Learned estimates of DFT results (not simulated directly).

Crystal & Space group & Case & Functional & Remark & Result \\
\hline
Bi$_{2}$Ti$_{4}$O$_{11}$ & C2/c & fluorine dopant on an oxygen site (F$_\text{O}$), in the growth environment that most promotes this defect & ML-r²SCAN with HSE06 band edges & further charges may be stable & formation energy (E$_{F}$ = E$_{g}$/2) -0.6 eV \\
MgBe$_{3}$TeSe$_{3}$ & Pmn2$_{1}$ & - & ML-r²SCANh & - & ΔH$_{f}$ -1.0 eV per atom \\
rhombohedral calcium stannate (0001) on top of rhombohedral bismuth(01$\bar{1}$2), lattice match 2 & - & - & ML-r²SCAN+rVV10 & this method failed a lab check & ideal work of separation 0.4 J/m^2 \\
BaTm$_{2}$O$_{4}$ & P3m1 & migration of the oxygen vacancy, ion charge: -2, path: the easiest & ML-r²SCAN on a learned potential's paths & - & diffusion barrier 0.6 eV \\
WO$_{2}$F$_{2}$ & Cmcm & - & ML-r²SCAN and r²SCAN+rVV10 & - & ε(0) 10 \\
CsCo24Ge26 & P-62m & (10-10) surface & ML-r²SCAN & - & electron work function 4.0 eV \\
amorphous H53Si16N15Hf16 at 2.153 g/cm³ & - & - & ML-r²SCAN & a learned potential made the glass & static relative permittivity 12 \\
In$_{0.0625}$Ga$_{0.9375}$As$_{0.8125}$Sb$_{0.1875}$/silicon heterojunction, (110) orientation, at the in-plane lattice constant of InP & - & - & ML-HSE06 + spin-orbit coupling & this method failed a lab check & E$_{v}$(first layer) - E$_{v}$(second layer) 0.2 eV \\